Estimates, from a fitted model

Here, Ba2GdCu3O7 has an ML-estimated total thermal conductivity of 0.08 W/(cm K). Here, Bi2NiS4 has an ML-estimated total thermal conductivity of 0.012 W/(cm K). Here, Cd2Ge has an ML-estimated total thermal conductivity of 0.13 W/(cm K). Here, Mg8Sn3Si has an ML-estimated total thermal conductivity of 0.070 W/(cm K). Here, AgSb3As2S8 has an ML-estimated total thermal conductivity of 0.0071 W/(cm K). Here, Nd6TeS12 has an ML-estimated total thermal conductivity of 0.012 W/(cm K). Here, Lu2Yb2Y2Si6O21 has an ML-estimated total thermal conductivity of 0.058 W/(cm K).